Formula  Method  Remark  Result
KTaO3/SrHfO3 on NaNbO3(001)  an ML model of a dielectric-dependent hybrid + spin-orbit coupling  this method failed a lab check  valence band discontinuity ΔEv (positive if higher in KTaO3) 0.02 eV
lead titanate–K0.5Ag0.5Ta0.75Sb0.25O3 heterointerface, pseudomorphic on Ba0.5Ca0.5ZrO3(001)  an ML model of a dielectric-dependent hybrid + spin-orbit coupling  this method failed a lab check  valence band discontinuity ΔEv (positive if higher in PbTiO3) 0.98 eV
Sr0.5Pb0.5TiO3/La0.5Y0.5ScO3 on NaNbO3(001)  an ML model of a dielectric-dependent hybrid + spin-orbit coupling  this method failed a lab check  valence band discontinuity ΔEv (positive if higher in Sr0.5Pb0.5TiO3) 1.07 eV
silver tantalate–potassium tantalate heterointerface, pseudomorphic on BaZr0.5Sn0.5O3(001)  an ML model of a dielectric-dependent hybrid + spin-orbit coupling  this method failed a lab check  valence band discontinuity ΔEv (positive if higher in AgTaO3) 0.39 eV
β-Ga2O3–β-(Al0.75Ga0.25)2O3 heterointerface, pseudomorphic on β-Al1.5Ga0.5O3(001)  an ML model of a dielectric-dependent hybrid + spin-orbit coupling  this method failed a lab check  valence band discontinuity ΔEv (positive if higher in β-Ga2O3) 0.30 eV
BiAl0.75Lu0.25O3–SrZr0.5Hf0.5O3 heterointerface, pseudomorphic on GdScO3(001)  an ML model of a dielectric-dependent hybrid + spin-orbit coupling  this method failed a lab check  valence band discontinuity ΔEv (positive if higher in BiAl0.75Lu0.25O3) 0.91 eV
LaAl0.25Y0.75O3/KTa0.5Sb0.5O3 on BaSn0.75Ge0.25O3(001)  an ML model of a dielectric-dependent hybrid + spin-orbit coupling  this method failed a lab check  valence band discontinuity ΔEv (positive if higher in LaAl0.25Y0.75O3) 0.25 eV
SrZr0.75Hf0.25O3–Ba0.5Sr0.5Hf0.25Ti0.75O3 heterointerface, pseudomorphic on LaInO3(001)  an ML model of a dielectric-dependent hybrid + spin-orbit coupling  this method failed a lab check  valence band discontinuity ΔEv (positive if higher in SrZr0.75Hf0.25O3) -0.75 eV
K0.5Ag0.5NbO3–Sr0.5Ca0.5SnO3 heterointerface, pseudomorphic on LaAl0.75Lu0.25O3(001)  an ML model of a dielectric-dependent hybrid + spin-orbit coupling  this method failed a lab check  valence band discontinuity ΔEv (positive if higher in K0.5Ag0.5NbO3) 1.31 eV
PbHf0.75Sn0.25O3/AgNbO3 on NaTa0.5Sb0.5O3(001)  an ML model of a dielectric-dependent hybrid + spin-orbit coupling  this method failed a lab check  valence band discontinuity ΔEv (positive if higher in PbHf0.75Sn0.25O3) -0.09 eV
BaHf0.5Sn0.5O3–strontium stannate heterointerface, pseudomorphic on LaGaO3(001)  an ML model of a dielectric-dependent hybrid + spin-orbit coupling  this method failed a lab check  valence band discontinuity ΔEv (positive if higher in BaHf0.5Sn0.5O3) 0.27 eV
BaZr0.75Hf0.25O3/BiAl0.5Y0.5O3 on KTaO3(001)  an ML model of a dielectric-dependent hybrid + spin-orbit coupling  this method failed a lab check  valence band discontinuity ΔEv (positive if higher in BaZr0.75Hf0.25O3) -0.92 eV
lead metastannate–silver tantalate heterointerface, pseudomorphic on Ba0.5Sr0.5Hf0.5Sn0.5O3(001)  an ML model of a dielectric-dependent hybrid + spin-orbit coupling  this method failed a lab check  valence band discontinuity ΔEv (positive if higher in PbSnO3) -0.07 eV
Sr0.5Ca0.5ZrO3–La0.5Y0.5Al0.25Sc0.75O3 heterointerface, pseudomorphic on SrTiO3(001)  an ML model of a dielectric-dependent hybrid + spin-orbit coupling  this method failed a lab check  valence band discontinuity ΔEv (positive if higher in Sr0.5Ca0.5ZrO3) -0.55 eV
β-(Al0.375Ga0.625)2O3–β-(In0.125Ga0.875)2O3 heterointerface, pseudomorphic on β-Al0.25In0.25Ga1.5O3(−201)  an ML model of a dielectric-dependent hybrid + spin-orbit coupling  this method failed a lab check  valence band discontinuity ΔEv (positive if higher in β-Al0.75Ga1.25O3) -0.17 eV
Ca0.5Pb0.5HfO3–lead titanate heterointerface, pseudomorphic on PrScO3(001)  an ML model of a dielectric-dependent hybrid + spin-orbit coupling  this method failed a lab check  valence band discontinuity ΔEv (positive if higher in Ca0.5Pb0.5HfO3) -0.08 eV
β-Al0.75In0.25GaO3–β-Al0.5In0.5GaO3 heterointerface, pseudomorphic on β-Al0.75In0.25LuO3(−201)  an ML model of a dielectric-dependent hybrid + spin-orbit coupling  this method failed a lab check  valence band discontinuity ΔEv (positive if higher in β-Al0.75In0.25GaO3) -0.32 eV
β-Al0.75In0.5Ga0.75O3–β-Al1.25In0.25Ga0.5O3 heterointerface, pseudomorphic on β-Al0.25Ga1.75O3(001)  an ML model of a dielectric-dependent hybrid + spin-orbit coupling  this method failed a lab check  valence band discontinuity ΔEv (positive if higher in β-Al0.75In0.5Ga0.75O3) 0.36 eV
potassium tantalate–Ba0.5Sr0.5Hf0.25Ti0.75O3 heterointerface, pseudomorphic on KNbO3(001)  an ML model of a dielectric-dependent hybrid + spin-orbit coupling  this method failed a lab check  valence band discontinuity ΔEv (positive if higher in KTaO3) -0.23 eV
BiScO3/NaTa0.5Sb0.5O3 on Ca0.5Pb0.5ZrO3(001)  an ML model of a dielectric-dependent hybrid + spin-orbit coupling  this method failed a lab check  valence band discontinuity ΔEv (positive if higher in BiScO3) 1.06 eV
lanthanum scandate–potassium tantalate heterointerface, pseudomorphic on YInO3(001)  an ML model of a dielectric-dependent hybrid + spin-orbit coupling  this method failed a lab check  valence band discontinuity ΔEv (positive if higher in LaScO3) -0.01 eV
PbSn0.5Ti0.5O3–BiAl0.5Ga0.5O3 heterointerface, pseudomorphic on SrTiO3(001)  an ML model of a dielectric-dependent hybrid + spin-orbit coupling  this method failed a lab check  valence band discontinuity ΔEv (positive if higher in PbSn0.5Ti0.5O3) 0.13 eV
calcium hafnate–La0.5Bi0.5ScO3 heterointerface, pseudomorphic on BaSn0.25Ti0.75O3(001)  an ML model of a dielectric-dependent hybrid + spin-orbit coupling  this method failed a lab check  valence band discontinuity ΔEv (positive if higher in CaHfO3) -1.25 eV
potassium metaantimonate–potassium tantalate heterointerface, pseudomorphic on YScO3(001)  an ML model of a dielectric-dependent hybrid + spin-orbit coupling  this method failed a lab check  valence band discontinuity ΔEv (positive if higher in KSbO3) -0.13 eV
La0.5Bi0.5Al0.75Sc0.25O3–LaAl0.5Sc0.5O3 heterointerface, pseudomorphic on NaTaO3(001)  an ML model of a dielectric-dependent hybrid + spin-orbit coupling  this method failed a lab check  valence band discontinuity ΔEv (positive if higher in La0.5Bi0.5Al0.75Sc0.25O3) 0.38 eV
calcium stannate–LaSc0.5In0.5O3 heterointerface, pseudomorphic on KTa0.5Sb0.5O3(001)  an ML model of a dielectric-dependent hybrid + spin-orbit coupling  this method failed a lab check  valence band discontinuity ΔEv (positive if higher in CaSnO3) -0.85 eV
β-Al0.5In0.5GaO3–β-Al0.25In0.5Ga1.25O3 heterointerface, pseudomorphic on β-Ga2O3(−201)  an ML model of a dielectric-dependent hybrid + spin-orbit coupling  this method failed a lab check  valence band discontinuity ΔEv (positive if higher in β-Al0.5In0.5GaO3) 0.03 eV
Ca0.5Pb0.5TiO3–lanthanum scandate heterointerface, pseudomorphic on LaInO3(001)  an ML model of a dielectric-dependent hybrid + spin-orbit coupling  this method failed a lab check  valence band discontinuity ΔEv (positive if higher in Ca0.5Pb0.5TiO3) 1.12 eV
CaSn0.75Ti0.25O3–yttrium indium oxide heterointerface, pseudomorphic on Na0.5Ag0.5TaO3(001)  an ML model of a dielectric-dependent hybrid + spin-orbit coupling  this method failed a lab check  valence band discontinuity ΔEv (positive if higher in CaSn0.75Ti0.25O3) -0.77 eV
β-Al0.25In0.25Ga1.5O3–β-Al0.75In0.5Ga0.75O3 heterointerface, pseudomorphic on β-In0.25Ga1.75O3(001)  an ML model of a dielectric-dependent hybrid + spin-orbit coupling  this method failed a lab check  valence band discontinuity ΔEv (positive if higher in β-Al0.25In0.25Ga1.5O3) -0.02 eV
β-Al0.25In0.5Ga1.25O3/β-Al0.5In0.5GaO3 on β-Ga2O3(−201)  an ML model of a dielectric-dependent hybrid + spin-orbit coupling  this method failed a lab check  valence band discontinuity ΔEv (positive if higher in β-Al0.25In0.5Ga1.25O3) -0.04 eV
KTa0.5Nb0.5O3/PbZrO3 on Sr0.5Ca0.5Hf0.25Sn0.75O3(001)  an ML model of a dielectric-dependent hybrid + spin-orbit coupling  this method failed a lab check  valence band discontinuity ΔEv (positive if higher in KTa0.5Nb0.5O3) -0.87 eV